Machine-learning estimates (not first-principles results).

[ML-DFT (PBEsol)] LaVB4 (space group Pbam): resistivity at 300 K = 63 μΩ cm